Learned estimates of DFT results for known or invented materials

We ran ML-DFT-r2SCAN on TaTi2Ir2N7 (Cmmm) and found that its E_f is -0.7 eV/atom.
We ran ML-r²SCAN+rVV10 on K8Y3Co21Pt4C24 (P-1) and found that its E_f is 0.0 eV/atom.
When Ra2SnO3 (P63) is calculated with ML-DFT-r2SCAN, the E_f is -2.3 eV/atom.
We ran ML-r²SCAN+rVV10 on Cu8Hg3NbSi4Te8Se8 (C2) and found that its E_f is -0.2 eV/atom.
We ran ML-DFT-r2SCAN on Ba11Cr4O26 (P-1) and found that its E_f is -2.5 eV/atom.
We ran ML-r²SCAN+U+rVV10 on K3MgMn2Cl9 (P-3m1) and found that its E_f is -2.0 eV/atom.
When BaTiN2 (Cm) is calculated with ML-r²SCAN+rVV10, the E_f is -1.5 eV/atom.
We ran ML-DFT-r2SCAN on Zr3Cr3Co3Rh10 (P-31c) and found that its E_f is -0.4 eV/atom.
When AuIrF4 (C2/c) is calculated with ML-r²SCAN+rVV10, the E_f is -1.2 eV/atom.
We ran ML-DFT-r2SCAN on Mn8Hg (I4/mmm) and found that its E_f is 0.0 eV/atom.
When CaSi2B2O8 (Pnma) is calculated with ML-r²SCAN+D4, the E_f is -3.0 eV/atom.
We ran ML-DFT-r2SCAN on BaCa5Mg4 (P4/mmm) and found that its E_f is 0.0 eV/atom.